Machine-learning estimates for known or invented materials (not simulated directly).

Calculations on C3Mo2Nb2 (No. 166) with ML-r2SCAN yield a resistivity at 300 K of 30.3 μΩ cm.
With ML-r2SCAN, we obtain for GeHg3La2Rh4 (No. 115) an energy of formation of -0.51 eV per atom.
With ML-r2SCAN, we obtain for Pd3PtGe4 (Pm) a bulk modulus of 142 GPa.
With ML-r2SCAN, we obtain for the ZrO2/Zr3Ga interface (remark: a learned potential made the glass; this method failed a lab check) an effective work function of 3.70 eV.